ML estimates for known or invented materials (not first-principles results).

Compound  Space group  Method  max. longitudinal piezo voltage constant g [mV m/N]
ZnCu2(BO3)2  #1  ML-r2SCAN and HSE06  123